# ML estimates for known or invented materials

compound  symmetry  case  theory  remark  result
Y$_{0.5}$La$_{0.5}$AlO$_{3}$–SrSnO$_{3}$ heterointerface, (001) orientation, at the in-plane lattice constant of PbSn$_{0.75}$Ti$_{0.25}$O$_{3}$  -  -  an ML model of a dielectric-dependent hybrid+SOC  this method failed a lab check  electron barrier from the first layer into the second -2.70 eV
CaO$_{3}$  Aea2  $\mathrm{N_{O}}$  ML-DD-RSH-CAM  further charges may be stable  transition level above valence band (0/-1) 4.80 eV
Fr4AmO4  C2/m  O vacancy  ML-DD-RSH-CAM  further charges may be stable  transition level above valence band (+1/0) 2.25 eV
Sr5B4O10F2  P21/m  (101) surface, from the bulk band edges  ML-r2SCAN meta-GGA  -  ionization potential 5.33 eV
HfRh$_{3}$/BeTe (001)  -  -  ML-r2SCAN with HSE06 band edges  this method failed a lab check  electron barrier 1.96 eV
YNi4Ag  F-43m  -  ML-r2SCAN meta-GGA  -  shear modulus 68 GPa
Au$_{2}$O$_{3}$ (110)/SrZrN$_{2}$ (10-14) interface  -  -  ML-r2SCAN+rVV10 with HSE06 band edges  -  valence offset (film less substrate) -0.88 eV
Sr$_{3}$(CeO$_{3}$)$_{2}$Cl$_{2}$  C2/m  -  ML-r2SCAN+D4  -  estimated band gap 2.37 eV